Predictions of a model fitted to DFT for possibly hypothetical materials.

amorphous tellurium tin hafnium oxide (Sn/(Te+Sn+Hf) = 0.36, Hf/(Te+Sn+Hf) = 0.18)
functional: ML-DFT-r2SCAN
remark: a learned potential made the glass
static dielectric constant ε_0: 16

NbC(100)/single-layer Bi2Se3 contact
functional: ML-r2SCAN+rVV10
unrelaxed separation energy per unit area: 0.7 J m-2